Estimates for ideal, clean interfaces

Within ML-estimated r2SCAN+rVV10, Pd7Se4(110) deposited on RbAlF4(100) (remark: this method failed a lab check: work of separation) is found to have a work of separation of 0.46 J/m². K2NiF4-structured Sr2TiO4(001) covered by CoAl(110) was studied in ML-estimated r2SCAN+rVV10 (remark: this method failed a lab check: a work of adhesion's change between two substrates), where its work of separation equals 0.94 J/m². Within ML-estimated r2SCAN+rVV10, MoB2(10-14) deposited on ScGe2(001) is found to have a work of separation of 2.48 J/m². Within ML-estimated r2SCAN+rVV10, Ca(100) deposited on Ni3C(11-23) is found to have a work of separation of 2.83 J/m². C2/m NbAs2(10-1) on Fm-3m NiSi2(110) was studied in ML-estimated r2SCAN+rVV10, where its work of separation equals 1.28 J/m². Within ML-estimated r2SCAN+rVV10, Pm-3n Mo3Ga(100) on I-42d CuBS2(101) (remark: this method failed a lab check: work of separation) is found to have a work of separation of 2.75 J/m². Be(0001) deposited on SiTe2(10-10) was studied in ML-estimated r2SCAN+rVV10, where its work of separation equals 0.75 J/m². Within ML-estimated r2SCAN+rVV10, FeSi-structured RhSi(110) covered by Ni(111) (remark: this method has passed no lab check, and failed one on pairs that react) is found to have a work of separation of 3.68 J/m². Within ML-estimated r2SCAN+rVV10, LiGa(110) deposited on Mo(110) is found to have a work of separation of 3.42 J/m². R-3m Y2C(0001) on R-3 MgPSe3(0001) was studied in ML-estimated r2SCAN+rVV10 (remark: this method failed a lab check: work of separation), where its work of separation equals 2.39 J/m². Sr2NI(0001) deposited on Ag2BaGeS4(100) was studied in ML-estimated r2SCAN+rVV10, where its work of separation equals 0.64 J/m². Im-3m W(110) on Fm-3m LiBr(100) was studied in ML-estimated r2SCAN+rVV10 (remark: this method failed a lab check: work of separation), where its work of separation equals 0.44 J/m². Within ML-estimated r2SCAN+rVV10, Pd4S(110) deposited on MnIr(112) is found to have a work of separation of 3.88 J/m². SrSn(010) deposited on HfC(100) was studied in ML-estimated r2SCAN+rVV10, where its work of separation equals 0.98 J/m². fcc Co(100) deposited on YPt3(111) was studied in ML-estimated r2SCAN+rVV10, where its work of separation equals 3.38 J/m². Within ML-estimated r2SCAN+rVV10, Fm-3m ThN(100) on P6/mmm LaGa2(0001) is found to have a work of separation of 2.06 J/m². Within ML-estimated r2SCAN+rVV10, PtSe2(0001) deposited on MoP2(111) is found to have a work of separation of 0.63 J/m². TiGa3(101) deposited on Cu2MgSiS4(010) was studied in ML-estimated r2SCAN+rVV10 (remark: this method failed a lab check: work of separation), where its work of separation equals 1.04 J/m². Ir2Si(001) deposited on HfB2(0001) was studied in ML-estimated r2SCAN+rVV10, where its work of separation equals 5.67 J/m². Within ML-estimated r2SCAN+rVV10, Ti4O5(101) deposited on Mg(10-11) is found to have a work of separation of 2.01 J/m². Within ML-estimated r2SCAN+rVV10, W2B(211) deposited on Co2FeAl(100) is found to have a work of separation of 4.93 J/m². Pd4Se(001) deposited on ZrRu(100) was studied in ML-estimated r2SCAN+rVV10, where its work of separation equals 5.04 J/m². Within ML-estimated r2SCAN+rVV10, LiTl(111) deposited on hexagonal La(0001) is found to have a work of separation of 1.7 J/m². Within ML-estimated r2SCAN+rVV10, I-42d CuGaS2(110) on R-3m RbSmSe2(10-14) is found to have a work of separation of 0.46 J/m².